Estimates only: a machine-learned model predicted what each named method would give, and no value below is a calculation or measurement. Some random noise has been added.

Next is a layer of Fe(110) on a substrate of BaO-ended BaTiO3(001) (cubic perovskite structure) with an amount of Cl equivalent to 0.60 ML sandwiched between them (remark: not checked against measurements), where ML-r2SCAN puts the relaxed separation energy per unit area at 0.1 J/m².
What does ML-HSE06 give for the capture energy (drop in energy on adding one neutral interstitial to the neutral cluster) of Ti at an interstitial site bound to a single Mg3V defect in germanium? 2.02 eV.
As for B occupying one Si site where W meets SiGe(001) (remark: an idealized interface), the interfacial segregation energy (energy at the preferred interface site, taking the semiconductor interior as zero) with ML-r2SCAN comes out at about -1.2 eV.
Evaluating the binding energy (cost of moving the two defects far apart, all species neutral) for the Si-on-O substitution immediately neighbouring a single P atom replacing O in Al2O3 (R-3c) with ML-HSE06 gives 2.2 eV.
The entry for SiGe with an extra Ag atom between lattice sites sitting right next to O on the Ge sublattice records the ML-HSE06 neutral-state binding energy as about 2.04 eV.
At the ML-r2SCAN level, the work of separation after relaxation for Os(0001) deposited over Cl at a coverage of 0.91 ML on rhenium diboride-type ReB2(11-20) (remark: not checked against measurements) is 1.7 J/m2.
With the ML-r2SCAN functional, the work of separation for the Au(001)/CoSi(110) (FeSi structure) interface after the addition of 9.8 atoms of Mg per square nanometre (remark: not checked against measurements) works out to 2.14 J/m².
In the ML-HSE06 description of the nearest-neighbour pair of Mo substituting for Cu and F at a site normally held by O in Cu2O (remark: all defects neutral), the defect-defect binding energy is 1.37 eV.
Going by ML-r2SCAN, the segregation energy per dopant atom for the VGe2/Si(111) heterointerface hosting an interstitial Mo atom (remark: an idealized interface) should be -2.4 eV.
Estimated interface segregation energy (referenced to the dopant inside the semiconductor, negative if the best interface site attracts it) for interstitial Co at the Ge(111) face beneath a layer of In (remark: an idealized interface) (ML-r2SCAN): about -1.9 eV.
Q: What is the ML-HSE06 pair binding energy (neutral charge states, negative if unbound) for the nearest-neighbour pair of an extra Ru atom between lattice sites and the Sn-on-In substitution in In2O3? A: -0.6 eV.
System: an extra Au atom between lattice sites in the interfacial region of Yb (fcc)/Si(110) (remark: an idealized interface); functional: ML-r2SCAN; best-site segregation energy (interface minus semiconductor interior): -3.96 eV.
